Surrogate-model predictions

We ran estimated HSE06 on diffusing P interstitials, q = +1 in β-Ga2O3 and found that its migration barrier is 1.01 eV.